{"compound": "Mo2ZnBr4", "space_group": "Ima2", "method": "ML-r2SCAN", "predicted band gap Eg [eV]": 2.06}
{"compound": "AlZnRbF6", "space_group": "Pnma", "method": "ML-r2SCAN+rVV10", "predicted band gap Eg [eV]": 6.00}
{"compound": "NiGaVHfLiS7", "space_group": "P2_1/m", "method": "ML-r2SCAN+rVV10", "predicted band gap Eg [eV]": 0.05}
{"compound": "MnCu2AgS4", "space_group": "Ama2", "method": "ML-r2SCAN", "predicted band gap Eg [eV]": 0.00}
{"compound": "MgAlF5", "space_group": "R-3m", "method": "ML-r2SCAN", "predicted band gap Eg [eV]": 7.71}
{"compound": "Y9Si3Ag3Te14S7", "space_group": "I4mm", "method": "ML-r2SCAN+rVV10", "predicted band gap Eg [eV]": 0.65}
{"compound": "InZr4Gd3Sb4O24", "space_group": "Cc", "method": "ML-r2SCAN+rVV10", "predicted band gap Eg [eV]": 3.56}
{"compound": "AuLaSrTe2Se", "space_group": "Cmcm", "method": "ML-r2SCAN+rVV10", "predicted band gap Eg [eV]": 1.15}
{"compound": "Sr3Zn2Si9Sn5", "space_group": "P4_1", "method": "ML-r2SCAN", "predicted band gap Eg [eV]": 0.32}
{"compound": "Sn2Ni7Cu2B2", "space_group": "Pbam", "method": "ML-r2SCAN", "predicted band gap Eg [eV]": 0.00}
{"compound": "ThIn2Cl6", "space_group": "Pccn", "method": "ML-r2SCAN+rVV10", "predicted band gap Eg [eV]": 3.14}
{"compound": "Sn14Tc3In6Mg8", "space_group": "P6/mmm", "method": "ML-PBEsol", "predicted band gap Eg [eV]": 0.00}